Approximate values from a learned model for materials that may not exist (not simulated directly):

[ML-r²SCAN+U] PbSb2O6-type MnSb2O6(10-12) surface: estimated band gap at the surface = 1.54 eV
[ML-r²SCAN+rVV10] rhombohedral CsLuTe2(10-11) surface (space group R-3m, #166): estimated band gap at the surface = 1.57 eV
[ML-r²SCAN+rVV10] orthorhombic SnS(150) surface (space group Cmc2_1, #36): estimated band gap at the surface = 1.09 eV
[ML-r2SCAN] rhombohedral NaSr3PuO6(10-11) surface (space group R-3c, #167): estimated band gap at the surface = 1.08 eV
[ML-r2SCAN] orthorhombic Na2Hf(TeO3)2F2(021) surface (space group Cmce, #64): estimated band gap at the surface = 3.56 eV
[ML-r²SCAN+rVV10] SbPSe3 (space group Pnma), (102) surface: estimated band gap at the surface = 0.43 eV
[ML-r2SCAN] BiTiPO6 (space group P-31c), (0001) surface: estimated band gap at the surface = 1.93 eV
[ML-r²SCAN+rVV10] hexagonal MgSe(21-30) surface (space group P6_3mc, #186): estimated band gap at the surface = 3.28 eV
[ML-r2SCAN] norbergite-type Al3BO6(001) surface: estimated band gap at the surface = 4.77 eV
[ML-r²SCAN+rVV10] orthorhombic Zn3ZrS5(101) surface (space group Pmma, #51): estimated band gap at the surface = 0.89 eV
[ML-r2SCAN] usovite (Ba2CaMgAl2F14), (010) face: estimated band gap at the surface = 7.08 eV
[ML-r2SCAN] monoclinic Ca6Mg7I26(010) surface (space group C2/m, #12): estimated band gap at the surface = 3.23 eV
[ML-r²SCAN+U] Cs2LiVCl6 (space group C2/m), (010) surface: estimated band gap at the surface = 1.28 eV
[ML-r2SCAN] hexagonal SmZn3P3(10-10) surface (space group P6_3/mmc, #194) (remark: 4f levels left out): estimated band gap at the surface = 0.38 eV
[ML-r2SCAN] tetragonal Ag5(AsO4)Se(001) surface (space group P4/nmm, #129): estimated band gap at the surface = 0.44 eV
[ML-r²SCAN+rVV10] orthorhombic Sr2In5P5(102) surface (space group Pnma, #62): estimated band gap at the surface = 0.36 eV
[ML-r2SCAN] monoclinic TlSbO4(100) surface (space group P2/c, #13): estimated band gap at the surface = 0.52 eV
[ML-r²SCAN+rVV10] U(Sb2S6)2 (space group I41/a), (101) surface: estimated band gap at the surface = 0.61 eV
[ML-r2SCAN] rhombohedral Na16Ta2ON8(01-12) surface (space group R-3, #148): estimated band gap at the surface = 1.08 eV
[ML-r2SCAN] Sr3CaPtO6 (space group R-3c), (11-20) surface: estimated band gap at the surface = 2.38 eV
[ML-r2SCAN] tetragonal LiCaN(100) surface (space group P4_2/mmc, #131): estimated band gap at the surface = 0.51 eV
[ML-r2SCAN] rhombohedral La6WO12(11-20) surface (space group R-3, #148): estimated band gap at the surface = 3.08 eV
[ML-r2SCAN] monoclinic Sr2LaYAl2O8(10-2) surface (space group P2_1/c, #14): estimated band gap at the surface = 3.30 eV
[ML-r²SCAN+rVV10] monoclinic Ba2PdS4(101) surface (space group P2_1/m, #11): estimated band gap at the surface = 0.47 eV